Estimates, from a fitted model

# ML-estimated characteristic Debye temperature [K]; ML-estimated thermal expansion coefficient [ppm/K]; ML-estimated formation enthalpy [eV/atom]
AgZrRbTe3, 145, 22.5, -0.91
V0.98C0.02, 394, 8.1, -0.07
Cr2CaBr2, 223, 20.8, -1.17
NiGeCo2, 374, 13.4, -0.21
Zn10Ru2Cs, 261, 17.6, -0.15
K(NiTe)2, 171, 28.0, -0.49
orthorhombic RbH5W2N2O6 (No. 19), 241, 24.4, -1.37
Tm2Ir2Al, 233, 9.7, -0.95
Mg0.75SbZn0.25Pd1.25, 247, 15.5, -0.62
Rh2GaAs2, 300, 11.8, -0.52
Pr3NiGe2, 240, 12.9, -0.83
Pd2CsAs2, 165, 24.3, -0.53
InV3, 336, 9.7, -0.06
Ca0.22Sr0.78Pd3P, 234, 14.4, -0.84
orthorhombic Cu3ErSe2IO8 (No. 59), 271, 12.7, -1.38
AlTaGe2, 335, 9.3, -0.24
Bi2RhSr, 172, 15.2, -0.59
PAu, 185, 12.4, -0.08
Sr2CuTe0.46W0.54O6, 391, 11.0, -2.35
Ni1.1875Fe0.0625Ge, 369, 14.4, -0.29
BiPdIr, 192, 10.6, -0.08
Ta3PBa3, 155, 16.4, -0.28
tetragonal NaRuO4 (sodium perruthenate) (No. 88), 258, 32.0, -1.13
AgCrCa2O4, 425, 10.0, -2.48
cubic Ta3Co7 (No. 217), 373, 9.0, -0.21
Nd4P3, 273, 11.5, -1.51
TaAlPd2, 207, 12.0, -0.59
I4/mmm K0.48Sr0.52Fe2As2, 267, 20.0, -0.49
InBa2Ge4, 216, 14.9, -0.53
SbTe, 172, 17.2, -0.12
Ga6P, 288, 14.8, -0.13
ScIn2Si, 283, 16.8, -0.43